According to ML-DFT (r2SCAN), Sr6TbSc(BO3)6 in R-3, rhombohedral has an incompressibility K of 81 GPa.